compound & symmetry & system & functional & remark & result \\
\hline
titanium tin carbide & P6$_3$/mmc, hexagonal & - & ML-PBEsol + spin-orbit coupling & - & resistivity at 300 K 14.3 μΩ cm \\
CaGe$_2$NbO$_7$ & C2, monoclinic & - & ML-r2SCAN & without LO-TO splitting & top optical phonon 872 cm⁻¹ \\
Sc5Mn3As6 & P63/mcm & neutral Sc vacancy, Sc-rich & ML-r2SCAN+rVV10 & - & defect formation energy 2.56 eV \\
Mo$_2$SeS$_3$ & Pm, monoclinic & S vacancy (V$_{\mathrm{S}}$) & ML-r2SCAN+rVV10 with HSE06 band edges & further charges may be stable & transition level above valence band (0/-1) 0.81 eV \\